# Approximate values from a learned model for known or invented materials (not simulated directly)

At the ML-DFT (r2SCAN) level, amorphous Ge18Sb50S32 (remark: a learned potential made the glass) shows a static dielectric constant of 28.

At the ML-DFT (r2SCAN) level, amorphous B65Si18Lu17 oxynitride with 65% N (remark: a learned potential made the glass) shows a static dielectric constant of 8.

At the ML-DFT (r2SCAN) level, glassy Si0.79B0.17Zn0.04O0.594N0.854 (remark: a learned potential made the glass) shows a static dielectric constant of 6.5.

At the ML-DFT (r2SCAN) level, glassy As24Sb33Se43 (at.%) (remark: a learned potential made the glass) shows a static dielectric constant of 24.

At the ML-DFT (r2SCAN) level, glassy Si0.71Y0.29O1.087N0.512 (remark: a learned potential made the glass) shows a static dielectric constant of 10.

At the ML-DFT (r2SCAN) level, glassy (HfO2)0.65(ZrO2)0.22(SnO2)0.13 (remark: a learned potential made the glass) shows a static dielectric constant of 19.

According to ML-DFT (r2SCAN), glassy (Ta2O5)0.481(WO3)0.385(BaO)0.133 (remark: a learned potential made the glass) has a static dielectric constant of 16.

At the ML-DFT (r2SCAN) level, glassy K26C8N42H24 (at.%, 2.002 g/cm3) (remark: a learned potential made the glass) shows a static dielectric constant of 8.

According to ML-DFT (r2SCAN), glassy (ZrO2)0.765(Ta2O5)0.191(Al2O3)0.043 (remark: a learned potential made the glass) has a static dielectric constant of 21.

According to ML-DFT (r2SCAN), glassy HfO2–SiO2–ZrO2 (76 mol% HfO2, 15 mol% SiO2, 9 mol% ZrO2) (remark: a learned potential made the glass) has a static dielectric constant of 17.

At the ML-DFT (r2SCAN) level, glassy (SiO2)0.81(K2O)0.089(B2O3)0.071(P2O5)0.03 (remark: a learned potential made the glass) shows a static dielectric constant of 4.7.

At the ML-DFT (r2SCAN) level, glassy Sb7Te26S67 (at.%) (remark: a learned potential made the glass) shows a static dielectric constant of 14.

According to ML-DFT (r2SCAN), glassy Y25Se12S63 (at.%) (remark: a learned potential made the glass) has a static dielectric constant of 15.

At the ML-DFT (r2SCAN) level, glassy (In2O3)0.299(ZnO)0.584(WO3)0.117 (remark: a learned potential made the glass) shows a static dielectric constant of 16.

At the ML-DFT (r2SCAN) level, glassy Si23Sb58Te19 (at.%) (remark: a learned potential made the glass) shows a static dielectric constant of 31.

According to ML-DFT (r2SCAN), glassy Pd34B51C4H11 (at.%, 2.497 g/cm3) (remark: a learned potential made the glass) has a static dielectric constant of 16.